# ML estimates

- Rb2Ba2ZrTiNb2O12 (space group R-3m): ML-r2SCAN meta-GGA high-frequency dielectric constant ε∞ (r2SCAN) 5.33